Estimated by a model fitted to DFT

Calculations on Se on Si's site next to interstitial Ni in 4H-SiC with ML-predicted HSE06 yield an energy released by the reaction Se_Si(+2) + Ni_i(0) → Se_Si–Ni_i(+2) of 0.25 eV.

Calculations on As substituting for Si and Nb substituting for Si side by side in quartz (SiO2) (P3221) with ML-HSE06 (remark: shallow levels aren't counted) yield a E_C − ε(-1/-2) of 0.84 eV.

Calculations on the Cd_Hf-Mn_i complex in monoclinic HfO2 with ML-estimated HSE06 yield a binding energy (positive if they attract) (Fermi level at mid-gap) of 1.6 eV.

With estimated HSE06, we obtain for Te at a site normally held by O paired with substitutional Ca on the Ge site at nearest-neighbour distance in alpha-quartz GeO2 (P3121) a binding energy (positive if they attract) (Ca_Ge(0) + Te_O(+2) → Ca_Ge–Te_O(+2)) of 5.15 eV.

With ML-HSE06, we obtain for Ge on Ga's site next to Y on Ga's site in wurtzite GaN a binding energy of the neutral pair of 0.06 eV.

Calculations on the Be_Al-N_O pair in alpha-Al2O3 with surrogate HSE06 yield an equilibrium binding energy at the conduction band's bottom of -0.74 eV.

Calculations on the O_Si-Te_Si pair in diamond cubic Si (Fd-3m) with ML-estimated HSE06 yield a binding energy (attraction positive) for O_Si(0) + Te_Si(0) → O_Si–Te_Si(0) of 2.56 eV.

With ML-predicted HSE06, we obtain for a complex of a single C atom replacing Zr and a single Y atom replacing Zr at nearest-neighbour separation in monoclinic ZrO2 (P21/c) a binding energy (positive if they attract) (Fermi level at mid-gap) of 0.55 eV.

Calculations on Si_O with a neighbouring V_O, q = 0 in bixbyite In2O3 with ML-r2SCAN yield a migration barrier of 2.52 eV.

Calculations on the nearest-neighbour configuration of Ta occupying one In site and a vacant In site in crystalline InGaZnO4, with Ga and Zn ordered in rows with ML-predicted HSE06 (remark: shallow levels aren't counted) yield a location of ε(+2/0) above the valence band edge of 0.7 eV.

With surrogate HSE06, we obtain for the nearest-neighbour pair of an extra N atom between lattice sites and a single Mg atom replacing Ga in β-Ga2O3 a binding energy when E_F lies at the host's own trapped hole's level of 0.77 eV.

Calculations on an extra Be atom between lattice sites adjacent to B at a site normally held by Si in beta-Si3N4 with ML-HSE06 yield a pair binding energy for a Fermi level at mid-gap of 2.41 eV.

Calculations on the Hf_B-V_B complex in c-BN with estimated HSE06 yield a stabilization energy of the pair in Hf_B(+1) + v_B(-1) → Hf_B–v_B(0) of 3.06 eV.

Calculations on In substituting for Zr paired with La at a Zr site in Hf0.5Zr0.5O2 in hafnia's polar orthorhombic form, with Hf and Zr in alternate (001) planes with ML-predicted HSE06 yield a binding energy in the neutral charge state of 0.91 eV.

With surrogate HSE06, we obtain for a complex of an extra Ni atom between lattice sites and one Al atom in place of a host Sc atom at nearest-neighbour separation in cubic Sc2O3 (Ia-3) an energy gain upon Al_Sc(0) + Ni_i(+1) → Al_Sc–Ni_i(+1) of 0.56 eV.

With ML-HSE06, we obtain for vacancy-assisted C on O sites (with V_O) carrying total charge -2 in BeO (wurtzite) a migration barrier of 5.24 eV.

With estimated HSE06, we obtain for a complex of a single C atom replacing O and a vacancy left by a missing Zn atom at nearest-neighbour separation in wurtzite ZnO (remark: shallow levels aren't counted) a transition level below conduction band (0/-2) of 0.02 eV.

With ML-estimated HSE06, we obtain for the Ga_O-W_La pair in rhombohedral LaAlO3 (R-3c) an energy released by the reaction Ga_O(+1) + W_La(+3) → Ga_O–W_La(+4) of 1.13 eV.

With surrogate r2SCAN, we obtain for As migration by the interstitial mechanism in CaF2 (Fm-3m) (fluorite-type, charge -1) a rate-limiting migration barrier of 0.73 eV.

With ML-predicted HSE06, we obtain for a complex of an extra, interstitial Na atom and interstitial Ni in wurtzite AlN (P63mc) a binding energy (positive if they attract) (Na_i(-1) + Ni_i(0) → Na_i–Ni_i(-1)) of 1.01 eV.

Calculations on a complex of a Hf_Y substitution and a P atom occupying an Y site in bixbyite Y2O3 with estimated HSE06 yield a binding energy (positive if they attract) (Fermi level at the conduction band's bottom) of 0.83 eV.

Calculations on interstitial Be in charge state +2 in zircon, ZrSiO4 with ML-predicted HSE06 yield a diffusion barrier of 0.55 eV.

With ML-predicted HSE06, we obtain for a complex of a single H interstitial and one Ag atom in place of a host B atom at nearest-neighbour separation in zinc-blende BAs a neutral complex dissociation energy of 1.36 eV.